Machine-learning estimates, not calculations

surrogate r2SCAN+rVV10 predicts that the interface between Be(0001) and diamond-structured C(001) (remark: this method failed its lab check) has a W_sep of 2.96 J/m2.

surrogate r2SCAN+rVV10 gives the interface between Tl(0001) and B-terminated MoB2(0001) (remark: this method has passed no lab check, and failed one on pairs that react) a W_sep of 1.53 J/m2.

surrogate r2SCAN+rVV10 gives the cubic GaP(110)/cubic Rb2S(111) interface a W_sep of 0.3 J/m2.

surrogate r2SCAN+rVV10 predicts that the tetragonal MoO2(100)/orthorhombic InS(010) interface (remark: this method failed a lab check: work of separation) has a W_sep of 0.22 J/m2.

surrogate r2SCAN+rVV10 gives Fm-3m Cs2ZrCl6(110) on R32 Ga7Te10(01-12) a W_sep of 0.26 J/m2.

surrogate r2SCAN+rVV10 gives the δ-Ni2Si(100)/triclinic Ca2V2O7(101) interface (remark: this method failed a lab check: work of separation) a W_sep of 1.26 J/m2.

surrogate r2SCAN+rVV10 gives the tetragonal TaO2(101)/TaN(10-10) (P-62m) interface a W_sep of 3.96 J/m2.

surrogate r2SCAN+rVV10 gives the L12 CuAu3(111)/cubic V3Si(111) interface a W_sep of 3.52 J/m2.